These calculated values have been blurred a little, so none is exact.

The approximate dielectric-dependent hybrid + SOC value of the band offset CBM(second layer) − CBM(first layer) for the β-(Al$_{0.375}$Ga$_{0.625}$)$_{2}$O$_{3}$/β-Ga$_{2}$O$_{3}$ heterojunction, pseudomorphic on β-AlGaO$_{3}$(010) is about -1.02 eV.
System: v$_{P}$ in GaP (remark: v_P(-3) can rearrange into a lower defect; v_P can rearrange into a lower defect; a lower state of v_P(-3) may be missing); functional: approximate DFT-HSE06; metastable (2-/3-) CTL below the CBM: -0.36 eV.
The complex binding energy (energy cost of separating the pair) for As$_{Si}^{+}$ + C$_{i}^{-}$ -> (As$_{Si}$–C$_{i}$)$^{0}$ for the As$_{Si}$-C$_{i}$ complex in 4H-SiC (P6$_{3}$mc, hexagonal), according to approximate DFT-r2SCAN, is about 0.6 eV.
For a system consisting of the cubic LuNiSb(100)/orthorhombic Ba$_{2}$PdF$_{6}$(100) interface, the approximate r²SCAN+rVV10 with HSE06 band edges band offset CBM(film) − CBM(substrate) is about -0.66 eV.
In this work, the binding energy between a solute atom and a vacancy (positive if favourable) for Mg migration by the vacancy mechanism in Ag (Fm-3m, fcc, on Ag's site, paired with a vacancy of Ag) at the approximate DFT-r2SCAN level is about -0.01 eV.
The approximate DFT-r2SCAN prediction for the (-/2-) CTL above the VBM of Cl on O's site next to Nb on Zr's site in monoclinic ZrO2 (P21/c) is 4.38 eV.
The table lists the approximate DFT-HSE06 highest transition state energy for dopant hopping for diffusion of the Si$_{Ge}$-v$_{Ge}$ complex in Ge (charge state -2, unpaired electrons: 2) (remark: The lowest form has the vacancy as far from the guest as the definition allows, so they may repel, and be kept together only by the definition; At the lowest form or the saddle a carrier is only weakly bound, and spreads over much of the supercell; If the spin changes on the way, to 0 unpaired electrons, the barrier in r2SCAN could be as low as 0.39 eV; If the spin changes on the way, to 0 unpaired electrons, the barrier in HSE06 could be as low as 0.41 eV) as 0.84 eV.
Based on approximate DFT-HSE06, the metastable (2-/3-) CTL above the VBM for P$_{Si}$ in zircon-type ZrSiO$_{4}$ (remark: some electrons of P_Si(-3) may be the host's own) is estimated at 6.05 eV.
If you need the metastable (+/0) CTL above the VBM for the N$_{P}$-Te$_{P}$ complex in GaP, approximate DFT-HSE06 gives 1.7 eV.
We report the approximate DFT-r2SCAN E$_{m}$ (3D) for diffusion of the Be$_{Ga}$-v$_{Ga}$ complex in GaP (charge state -4) (remark: The guest and the vacancy have formal charges of one sign, so they may repel, and be kept together only by the definition) as about 1.50 eV.
If you need the Schottky barrier Φ$_{n}$ for Rh(111) on CaWO4(001) (scheelite structure), approximate r²SCAN+rVV10 with HSE06 band edges gives 1.9 eV.
With exchange and correlation described by approximate DFT-r2SCAN, the GB segregation energy at the energetically preferred site for La in the Mo matrix (T = 900 K) is about -2.5 eV.
Here the complex binding energy (energy cost of separating the pair) for neutral pair from neutral constituents for B on Ga's site next to In on Ga's site in wurtzite GaN (P63mc) is given by approximate DFT-HSE06 as about -0.2 eV.
For the Al$_{Zr}$-v$_{O}$ complex in ZrHfO$_{4}$ (Pc, monoclinic, ordered arrangement of the alloy atoms), the approximate DFT-HSE06 complex binding energy (energy cost of separating the pair) for Al$_{Zr}^{-}$ + v$_{O}^{2-}$ -> (Al$_{Zr}$–v$_{O}$)$^{3-}$ is about -0.2 eV.
